Compound	Symmetry	System	Theory	Result
TeO3	Pna21	-	ML-r2SCAN	highest longitudinal piezoelectric charge constant d 1.7 pC/N
Ti8MoAl2	C2/m	-	ML-r2SCAN	plasmonic figure of merit −ε′/ε″ at 633 nm 0.02
HfTiO4	P-1	hydrogen interstitial (H_i)	ML-r2SCAN, against HSE06's band edges	min(E_T − E_V, E_C − E_T) for the deepest defect level 0.87 eV
Y18SiSn3C6S8	P2/m	-	ML-r2SCAN	elastic stiffness constant C13 50 GPa